A fitted model's guesses for known or invented materials (not calculations):

| Crystal | Space group | Case | Method | Remark | Result |
|---|---|---|---|---|---|
| non-crystalline Ta2O5-TeO2-ZrO2 (24.8 mol% TeO2 and 9.9 mol% ZrO2, balance Ta2O5) | - | - | ML-r2SCAN meta-GGA | a learned potential made the glass | static dielectric constant 20 |
| monoclinic Ba4SeS3 | P2/c | - | ML-r2SCAN meta-GGA | without LO-TO splitting | highest zone-center phonon frequency 209 cm-1 |
| NdRhSe | P63/mmc | - | ML-r²SCAN+rVV10 | - | plasma frequency 2.3 eV |
| orthorhombic Rb2LiInBi2 | Ibam | - | ML-r2SCAN meta-GGA | - | predicted band gap 0.5 eV |
| MgZn3Te4 | P-43m | (100) surface | ML-r2SCAN meta-GGA | - | ionization energy 5.5 eV |
| monazite neodymium(III) phosphate | - | - | ML-r2SCAN meta-GGA | without LO-TO splitting | highest zone-center phonon frequency 1128 cm-1 |
| monoclinic RaMo3O10 | P21/c | - | ML-r2SCAN meta-GGA | - | shear modulus 31 GPa |
| P | Im-3m | dilute Ru solute | ML-r2SCAN meta-GGA | - | heat of solution from its element -0.6 eV |
| a-HfSiO4 with a Zn overlayer | - | - | ML-r2SCAN meta-GGA | a learned potential made the glass; this method failed a lab check | effective work function 4.1 eV |
| orthorhombic Sr3HfMg7Ga9Pt6 | Pmc21 | - | ML-r2SCAN meta-GGA | - | predicted band gap 0.0 eV |
| monoclinic Mg2Pt3O8 | C2/m | (100) slab | ML-r2SCAN meta-GGA | - | ionization energy 5.8 eV |
| HfW2 on Ge(110) | - | - | ML-r²SCAN with HSE06 band edges | this method failed a lab check | electron barrier 0.5 eV |